{"compound": "Ga2PbTe", "space_group": "I-42d", "system": "(001) surface plane", "method": "ML-DFT-r2SCAN", "work function φ [eV]": 4.24}
{"compound": "MgMoN2(0001) (P6_3/mmc) on top of Mg2Si(111) (Fm-3m)", "method": "ML-r2SCAN+rVV10 with HSE06 band edges", "hole barrier from the film into the substrate [eV]": 0.56}
{"compound": "Nb2O15TiY4", "space_group": "P2_1/m", "system": "Nb_i defect", "method": "ML-r2SCAN with HSE06 band edges", "remark": "further charges may be stable", "acceptor ionization energy (0/-) [eV]": 3.48}
{"compound": "Al6GeO15Sr5Te", "space_group": "P2_1/c", "method": "ML-DFT-r2SCAN", "direction-averaged phonon thermal conductivity of the isotopically pure crystal at 300 K from the Boltzmann transport equation with r2SCAN [W/m·K]": 1.68}